# Approximate values from a learned model (not calculations)

crystal  symmetry  case  functional  surface energy [J m-2]
ZrTc2Sb  Fm-3m  (210) surface  ML-r2SCAN+rVV10  2.39